Approximate values from a learned model for possibly hypothetical materials (not calculations):

Compound  Space group  Method  Shear modulus of elasticity [GPa]
Sc5CoB18  I4/mmm, #139  ML-r2SCAN meta-GGA  142